a NiSi2(111) contact to 1L GeSe was studied in ML-r2SCAN+rVV10 with HSE06 band edges (remark: this method failed a lab check), where its Φ_Bn equals 1.02 eV.
Within ML-r2SCAN+rVV10 with HSE06 band edges, a PtTe contact to 1L MoS2 (remark: this method failed a lab check) is found to have a Φ_Bn of 0.74 eV.
a NiAl(110) contact to 1L α-In2Se3 (octahedral In down) was studied in ML-r2SCAN+rVV10 with HSE06 band edges (remark: this method failed a lab check), where its Φ_Bn equals -0.15 eV.
monolayer MoTe2 on In(101) was studied in ML-r2SCAN+rVV10 with HSE06 band edges (remark: this method failed a lab check), where its Φ_Bn equals 0.36 eV.